Estimated by a model fitted to DFT

VN(100)/RbSmS2(0001) junction; ML-estimated r²SCAN+rVV10 (remark: this method failed a lab check: work of separation); ideal work of separation (W_sep) 0.23 J/m2
Nb3B4(101)/TaS3(10-1) junction; ML-estimated r²SCAN+rVV10; ideal work of separation (W_sep) 2.27 J/m2
HfSe2(0001)/Si(111) junction; ML-estimated r²SCAN+rVV10; ideal work of separation (W_sep) 1.02 J/m2
Mo3Si(100)/monoclinic BiVO4(010) junction; ML-estimated r²SCAN+rVV10 (remark: this method failed a lab check: work of separation); ideal work of separation (W_sep) 1.92 J/m2
Fm-3m Ir2P(100) on P63/mmc VP(10-10); ML-estimated r²SCAN+rVV10; ideal work of separation (W_sep) 4.55 J/m2
InTe(100)/InGaAs2(100) [zincblende (110)] junction; ML-estimated r²SCAN+rVV10 (remark: this method failed a lab check: work of separation); ideal work of separation (W_sep) 0.59 J/m2
hexagonal C(0001)/Mg2NF(100) junction; ML-estimated r²SCAN+rVV10 (remark: this method failed a lab check: work of separation); ideal work of separation (W_sep) 0.43 J/m2
WSi2(110)/InSe(0001) [P63/mmc] junction; ML-estimated r²SCAN+rVV10 (remark: this method failed a lab check: work of separation); ideal work of separation (W_sep) 0.69 J/m2
NbSi2(0001)/ScPt3(111) junction; ML-estimated r²SCAN+rVV10; ideal work of separation (W_sep) 4.39 J/m2
Pnma Co2Si(101) on I-42d SiO2(110); ML-estimated r²SCAN+rVV10 (remark: this method failed a lab check: work of separation); ideal work of separation (W_sep) 1.86 J/m2
CuZn(110) coating on LiCl(110) (rock salt type); ML-estimated r²SCAN+rVV10 (remark: this method failed a lab check: a work of adhesion's change between two substrates); separation work 0.41 J/m2
HfRu(100)/Ir(110) junction; ML-estimated r²SCAN+rVV10; ideal work of separation (W_sep) 6.02 J/m2